Approximate values from a learned model (not first-principles results)

When K3La2CrO6 in C2/m is calculated with ML-r2SCAN, the E_f is -2.6 eV atom⁻¹.

When SrFe2(N2O7)2 in P-1 is calculated with ML-r2SCAN+U, the E_f is -1.1 eV atom⁻¹.

We ran ML-r2SCAN with HSE06 band edges on a Mg substitutional on Y (Mg_Y) in YAgO2 in R-3m, No. 166 (remark: further charges may be stable) and found that its acceptor level (-1/0) above Ev is 0.6 eV.

We ran ML-HSE06 on AlZn2Si2O7Br in P4bm, No. 100 and found that its modulus of elasticity in shear is 38 GPa.

When amorphous Mg38Si17Te45 is calculated with ML-r2SCAN+rVV10 (remark: a learned potential made the glass), the energy of formation ΔEf is -0.6 eV atom⁻¹.

When Hf7InCsO16 in P1, No. 1 is calculated with ML-r2SCAN, the E_f is -3.4 eV atom⁻¹.

We ran ML-r2SCAN on a (221)-oriented ordered Nb3In0.5Ga0.5 surface in Pm-3, No. 200 and found that its workfunction is 3.9 eV.

We ran ML-r2SCAN with HSE06 band edges on a Sb substitutional on Te (Sb_Te) in garnet-type Zn3Ca3Te2O12 (remark: further charges may be stable) and found that its acceptor level (-1/0) above Ev is 1.2 eV.